strontium metasilicate(100) slab (P2$_1$/c), from the bulk band edges | ML-HSE | valence band maximum below the vacuum level 7.98 eV
Y$_2$(SN$_2$)$_3$(11-1) slab (C2/m), from the bulk band edges | ML-HSE | valence band maximum below the vacuum level 6.34 eV
Sc2MoO5 (P-1), (111) surface, from the bulk band edges | ML-r²SCAN | valence band maximum below the vacuum level 4.81 eV
In$_8$GePd$_3$I$_{18}$F$_6$(13-1) slab (Cc), from the bulk band edges | ML-HSE | valence band maximum below the vacuum level 6.46 eV
potassium tetrachloropalladate(II) (P4/ncc), (100) face, from the bulk band edges | ML-r²SCAN | valence band maximum below the vacuum level 5.19 eV
Sc$_6$MoO$_{12}$(10-11) slab (R-3), from the bulk band edges | ML-r²SCAN | valence band maximum below the vacuum level 7.26 eV
Am$_4$Zr$_3$TiO$_{14}$(01-12) slab (R-3m), from the bulk band edges | ML-r²SCAN | valence band maximum below the vacuum level 4.17 eV
Ac$_2$Eu$_4$TeO$_{12}$(21-34) slab (R-3), from the bulk band edges | ML-HSE | valence band maximum below the vacuum level 5.78 eV
Mg3(BO3)2 (Pnnm), (001) surface, from the bulk band edges | ML-HSE | valence band maximum below the vacuum level 7.55 eV
Ni$_2$SiSe$_4$(101) slab (P2$_1$/m), from the bulk band edges | ML-HSE | valence band maximum below the vacuum level 6.05 eV
InV$_4$O$_{10}$·4H$_2$O(010) slab (P-1), from the bulk band edges | ML-HSE | valence band maximum below the vacuum level 6.35 eV
FeTiF$_6$(110) slab (P-1), from the bulk band edges | ML-r2SCAN+U | valence band maximum below the vacuum level 6.59 eV
Y$_2$ScRhO$_6$(10-2) slab (P2$_1$/c), from the bulk band edges | ML-r²SCAN | valence band maximum below the vacuum level 4.19 eV
CuPtV4O12 (C2/m), (131) surface, from the bulk band edges | ML-r2SCAN+U | valence band maximum below the vacuum level 6.67 eV
In$_2$Ti$_2$O$_7$(100) slab (P2$_1$), from the bulk band edges | ML-HSE | valence band maximum below the vacuum level 8.17 eV
Sr$_8$N$_4$S(100) slab (F-43m), from the bulk band edges | ML-HSE | valence band maximum below the vacuum level 2.71 eV
Cu2GaAlO4 (P-3m1), (10-10) surface, from the bulk band edges | ML-HSE | valence band maximum below the vacuum level 5.93 eV
CaY$_2$Cu$_2$O$_6$(101) slab (I4/mmm), from the bulk band edges | ML-r²SCAN | valence band maximum below the vacuum level 4.36 eV
BaAl$_4$O$_7$(210) slab (Pnma), from the bulk band edges | ML-HSE | valence band maximum below the vacuum level 8.20 eV
SnGe$_2$Se$_3$(11-20) slab (P3m1), from the bulk band edges | ML-HSE | valence band maximum below the vacuum level 4.65 eV
yttrium diselenide(10-1) slab (P2$_1$/c), from the bulk band edges | ML-r²SCAN | valence band maximum below the vacuum level 4.73 eV
BaMo$_2$O$_6$(101) slab (P2$_1$2$_1$2$_1$), from the bulk band edges | ML-r²SCAN | valence band maximum below the vacuum level 4.57 eV
potassium selenocyanate(001) slab (Pnma), from the bulk band edges | ML-HSE | valence band maximum below the vacuum level 6.12 eV
Ti$_2$GeO$_6$(001) slab (I4/m), from the bulk band edges | ML-HSE | valence band maximum below the vacuum level 8.21 eV
HfCa$_2$O$_6$(010) slab (C2/m), from the bulk band edges | ML-HSE | valence band maximum below the vacuum level 5.55 eV
samarium(III) telluride(11-26) slab (R-3m), from the bulk band edges | ML-r2SCAN+rVV10 (remark: 4f levels left out) | valence band maximum below the vacuum level 5.36 eV
SrHgPaBr$_6$(2-1-12) slab (P-31c), from the bulk band edges | ML-HSE | valence band maximum below the vacuum level 6.02 eV
double perovskite Ca$_2$InNbO$_6$(10-1) slab, from the bulk band edges | ML-r²SCAN | valence band maximum below the vacuum level 6.84 eV
Na2SiO3 (P212121), (001) surface, from the bulk band edges | ML-r²SCAN | valence band maximum below the vacuum level 5.14 eV
Bi$_2$CuNbO$_6$(110) slab (P2$_1$/c), from the bulk band edges | ML-HSE | valence band maximum below the vacuum level 5.21 eV
K3CuS2 (R-3c), (01-12) surface, from the bulk band edges | ML-r2SCAN+rVV10 | valence band maximum below the vacuum level 3.01 eV
barium oxide(100) slab (Fm-3m), from the bulk band edges | ML-r2SCAN+rVV10 | valence band maximum below the vacuum level 3.21 eV